Machine-learning estimates, not calculations

1. rutile TiO2 (space group P42/mnm), W on Ti's site next to a vacancy of Ti: ML-HSE06 pairing energy (isolated defects minus complex) for Fermi level at the host's own trapped hole's level 0.17 eV
2. h-BN, vacancy on the B sublattice adjacent to the Li interstitial (V<sub>B</sub>–Li<sub>i</sub>): ML-estimated HSE06 pairing energy (isolated defects minus complex) for V<sub>B</sub>[−] + Li<sub>i</sub>[+] ⇌ (V<sub>B</sub>–Li<sub>i</sub>)[0] 2.75 eV
3. diamond-cubic Ge (space group Fd-3m), P on Ge's site next to interstitial Be: estimated HSE06 pairing energy (isolated defects minus complex) for E<sub>F</sub> at the CBM 0.46 eV
4. CuAu-I ordered InGaAs2 (space group P-4m2), Sn on Ga's site next to interstitial F, an ordered alloy: estimated HSE06 pairing energy (isolated defects minus complex) for E<sub>F</sub> at the VBM 0.17 eV
5. zinc-blende ZnSe (space group F-43m), In on Zn's site next to Zr on Zn's site: surrogate HSE06 pairing energy (isolated defects minus complex) for In<sub>Zn</sub>[+] + Zr<sub>Zn</sub>[0] ⇌ (In<sub>Zn</sub>–Zr<sub>Zn</sub>)[+] 0.16 eV
6. cubic BAs (space group No. 216), Si-on-As substitution adjacent to the Li interstitial (Si<sub>As</sub>–Li<sub>i</sub>): ML-HSE06 pairing energy (isolated defects minus complex) for E<sub>F</sub> at midgap 0.65 eV
7. zinc-blende GaAs, Cl-on-As substitution adjacent to a Sn-on-Ga substitution (Cl<sub>As</sub>–Sn<sub>Ga</sub>): ML-predicted HSE06 pairing energy (isolated defects minus complex) for E<sub>F</sub> at the CBM 0.69 eV
8. α-Al<sub>2</sub>O<sub>3</sub>, Ta-on-Al substitution adjacent to a Zn-on-Al substitution (Ta<sub>Al</sub>–Zn<sub>Al</sub>): ML-HSE06 pairing energy (isolated defects minus complex) for Ta<sub>Al</sub>[2−] + Zn<sub>Al</sub>[−] ⇌ (Ta<sub>Al</sub>–Zn<sub>Al</sub>)[3−] -0.48 eV
9. monoclinic HfO<sub>2</sub> (space group No. 14), P-on-O substitution adjacent to the Cu interstitial (P<sub>O</sub>–Cu<sub>i</sub>): surrogate HSE06 pairing energy (isolated defects minus complex) for P<sub>O</sub>[5+] + Cu<sub>i</sub>[2+] ⇌ (P<sub>O</sub>–Cu<sub>i</sub>)[7+] -1.6 eV
10. 4H-SiC (space group No. 186), Ti-on-Si substitution adjacent to a C interstitial (Ti<sub>Si</sub>–C<sub>i</sub>): ML-HSE06 pairing energy (isolated defects minus complex) for neutral defects 1.17 eV
11. HfZrO4 (space group Pc), As on Zr's site next to Fe on Zr's site, an ordered alloy: ML-HSE06 pairing energy (isolated defects minus complex) for As<sub>Zr</sub>[−] + Fe<sub>Zr</sub>[2−] ⇌ (As<sub>Zr</sub>–Fe<sub>Zr</sub>)[3−] 0 eV
12. beta-Ga2O3 (space group C2/m), C on O's site next to N on O's site: ML-estimated HSE06 pairing energy (isolated defects minus complex) for C<sub>O</sub>[3+] + N<sub>O</sub>[0] ⇌ (C<sub>O</sub>–N<sub>O</sub>)[3+] 3.25 eV